Machine-learning estimates, not calculations

We ran ML-r2SCAN meta-GGA on Fe migration by the vacancy mechanism in HfO2 (P21/c) (monoclinic, on Hf's site, paired with a vacancy of Hf, charge -4) and found that its migration barrier is 2.56 eV.